Surrogate-model predictions

crystal & theory & remark & work of separation [J/m²] \\
\hline
film of MgTiO3(01-12) on triclinic HfZrO4(001) [baddeleyite (001)] & surrogate r2SCAN+rVV10 & - & 2.72 \\
interface between Mo(110) and scheelite-type CaMoO4(001) & surrogate r2SCAN+rVV10 & this method failed a lab check: a work of adhesion's change between two substrates & 1.75 \\
Fm-3m ZrN(100) on Fd-3m Ag2MoO4(110) & surrogate r2SCAN+rVV10 & this method failed a lab check: work of separation & 2.83 \\
film of PdGa(111) on MoGe2(100) & surrogate r2SCAN+rVV10 & - & 2.91 \\
P42/mnm TaO2(110) on P63/mmc NiSb(10-11) & surrogate r2SCAN+rVV10 & - & 1.28 \\
film of CuAl2(110) on PtSe2(0001) & surrogate r2SCAN+rVV10 & - & 0.83 \\
I4/m Ti5Se4(110) on P63/mmc Tm(10-10) & surrogate r2SCAN+rVV10 & - & 1.93 \\
film of Pt2Si(101) on Cu3Al(021) & surrogate r2SCAN+rVV10 & - & 2.75 \\
P6/mmm AlB2(10-12) on Fm-3m TiC(100) & surrogate r2SCAN+rVV10 & - & 3.17 \\
film of ScAl3N4(010) [wurtzite (11-20)] on ZnPdF6(01-12) & surrogate r2SCAN+rVV10 & - & 3.97 \\
film of bcc W(110) on K2PdCl4(100) & surrogate r2SCAN+rVV10 & this method failed a lab check: work of separation & 0.19 \\
I4/mmm In(101) on Pm-3m NbIr3(100) & surrogate r2SCAN+rVV10 & - & 3.75 \\
film of ZrRu(100) on Ta4AlC3(0001) & surrogate r2SCAN+rVV10 & - & 5.29 \\
film of Ni3Ge(111) on Cu3Al(100) & surrogate r2SCAN+rVV10 & - & 3.93 \\
interface between Ru(0001) and calcium hexaboride-type LaB6(111) & surrogate r2SCAN+rVV10 & this method has passed no lab check, and failed one on pairs that react & 3.16 \\
Pm-3n V3Ge(100) on I4/mmm TiGa3(112) & surrogate r2SCAN+rVV10 & - & 3.17 \\